Surrogate-model predictions for known or invented materials.

ML-r2SCAN+U run on W2Al2Cl4O7 (C2/c) finished: formation energy = -2.3 eV per atom
ML-r2SCAN+rVV10 run on GeSi4S6 (210) (F-43m) finished: ionization potential = 5.6 eV
ML-HSE06 run on KSiO10N3 (P2_1) finished: estimated band gap = 4.6 eV
ML-PBEsol + SOC run on CuSb (Fm-3m) finished: resistivity at 300 K = 10 μΩ cm
ML-r2SCAN+rVV10 run on Tl4FrCl5 (Immm) finished: formation energy = -1.4 eV per atom
ML-r2SCAN with HSE06 band edges run on W2MoNb4Ta2O24 (P1), Ta-on-Mo antisite defect, growth conditions most conducive to defect formation (remark: further charges may be stable) finished: formation energy with Fermi level in mid gap = 1.2 eV
ML-HSE06 + SOC run on Hg0.625Zn0.375S0.1875Se0.8125/In0.375Al0.3125Ga0.3125As on InP(001) (remark: this method failed a lab check) finished: electron barrier from the first layer into the second = 0.8 eV
ML-r2SCAN+rVV10 run on amorphous silicon germanium boron lanthanum oxide (Si0.47Ge0.24B0.16La0.13O1.855) (remark: a learned potential made the glass) finished: density = 3.2 g/cm³
ML-r2SCAN run on Ho4Al7GaSn8 (C2/c) finished: resistivity at 300 K = 31 μΩ cm
ML-r2SCAN+rVV10 run on amorphous lanthanum aluminum hafnium oxide (La0.44Al0.31Hf0.25O1.625) (remark: a learned potential made the glass) finished: formation energy = -3.6 eV/atom
ML-r2SCAN run on amorphous silicon aluminum oxide (Si0.72Al0.28O1.86) (remark: a learned potential made the glass) finished: formation energy = -2.9 eV/atom
ML-HSE06 run on CuBiSrSe3 (Cmcm) finished: estimated band gap = 1.4 eV
ML-HSE06 run on MgSeO4 (magnesium selenate) (C2/c), (110) surface, from the bulk band edges finished: ionization potential = 9.6 eV
ML-r2SCAN run on Se3TeO6 (C2/c) finished: hole mass = 2.5 m_e
ML-r2SCAN+rVV10 run on a-Ti-Ge-Te-Si-O (cation ratio Ti:Ge:Te:Si = 34:29:19:18) (remark: a learned potential made the glass) finished: Young's modulus = 63 GPa
ML-r2SCAN+rVV10 with HSE06 band edges run on magnesium tungstate (−111) (wolframite type)–cerium (111) interface finished: electron barrier = 0.6 eV
ML-r2SCAN with HSE06 band edges run on Zr3Au/cadmium selenide (0001) stack (remark: this method failed a lab check) finished: electron barrier = -0.5 eV
ML-HSE06 run on CoCr3AlSm2O14 (P4_2nm) (remark: 4f levels left out) finished: estimated band gap = 1.9 eV
ML-r2SCAN run on AgPdTb (P-62m) finished: formation energy = -0.6 eV per atom
ML-r2SCAN+U run on RaMo2O16P4 (111) (P2_1/c), from the bulk band edges finished: ionization potential = 7.7 eV
ML-r2SCAN+rVV10 run on Fe3Al2Si4 (001)/lithium niobite (0001) (remark: this method failed a lab check) finished: work of separation = 1.4 J/m²
ML-r2SCAN run on Ni8GaSc7 (P3m1), neutral missing Ni atom, Ni-rich conditions finished: formation energy = 0.8 eV
ML-r2SCAN run on Y4O3N2 (C2/m) finished: hole mass = 1.6 m_e
ML-r2SCAN+U run on MoFe3Sr8O16 (P-42m) finished: bulk modulus = 123 GPa